Machine-learning estimates, not calculations

ML-HSE run on rutile titanium dioxide, Ru interstitial migration, charge state +1 finished: migration barrier = 1.53 eV
ML-predicted HSE run on SiC (P63mc), Mn migration by the interstitial mechanism, 4H, charge +1 finished: migration barrier = 3.47 eV